{"formula": "Mg2Ni4FeMn", "sg": "Pmma, orthorhombic", "xc": "ML-DFT-r2SCAN", "ε_1 at 633 nm": -5.8}
{"formula": "PdNb3Co4", "sg": "P4/mmm, tetragonal", "xc": "ML-DFT-r2SCAN", "tensile modulus [GPa]": 188}
{"formula": "Pb3Rh2Sr3Cl2", "sg": "Pmmn, orthorhombic", "xc": "ML-DFT-r2SCAN", "calculated density [g/cm^3]": 7.03}
{"formula": "Zn4V2O9", "sg": "P21", "xc": "ML-DFT-r2SCAN", "maximum piezoelectric energy-harvesting figure of merit (FOM) [GPa]": 2.21}
{"formula": "Li2In7As2Ir4Pt3", "sg": "Pm, monoclinic", "xc": "ML-DFT-r2SCAN", "Debye characteristic temperature [K]": 262}
{"formula": "SnIn2PtBa", "sg": "Imm2, orthorhombic", "xc": "ML-DFT-r2SCAN", "imaginary part of the interband dielectric function at 0.75 eV": 29.5}
{"formula": "C2H6MnO6S", "sg": "Fddd, orthorhombic", "xc": "ML-r2SCAN+U shifted to the HSE06 gap", "static index of refraction (electronic only)": 1.585}
{"formula": "ZrY2PbO6", "sg": "C2, monoclinic", "xc": "ML-DFT-r2SCAN", "total infrared absorption intensity [km/mol]": 10643}
{"formula": "Na3PO3Se", "sg": "R3c, rhombohedral", "xc": "ML-DFT-r2SCAN", "energy separation between the two highest valence bands [eV]": 0.002}
{"formula": "Sr2CaAs2", "sg": "P4/nmm, tetragonal", "xc": "ML-DFT-r2SCAN", "tensile modulus [GPa]": 51}
{"formula": "BiSF", "sg": "P3m1, trigonal", "xc": "ML-r2SCAN+rVV10", "hole effective mass along the c axis [m_e]": 0.64}
{"formula": "Hg3TeSe2", "sg": "Imm2, orthorhombic", "xc": "ML-DFT-r2SCAN", "imaginary part of the interband dielectric function at 1.25 eV": 4.96}
{"formula": "Cs5Ti2PdF16", "sg": "P-1", "xc": "ML-r2SCAN+U", "predicted band-gap energy (incl. SOC) [eV]": 1.66}
{"formula": "Pd4In2Sb3", "sg": "Cmce, orthorhombic", "xc": "ML-DFT-r2SCAN", "cohesive energy E_c including the spin-orbit interaction [eV per atom]": 3.60}
{"formula": "KRb7Ge14P2O28", "sg": "C2", "xc": "ML-DFT-r2SCAN", "cohesion energy [eV per atom]": 4.67}
{"formula": "Pd2Zn3Au2", "sg": "P63/mmc, hexagonal", "xc": "ML-DFT-r2SCAN", "density of states at the Fermi level [per eV per atom]": 0.287}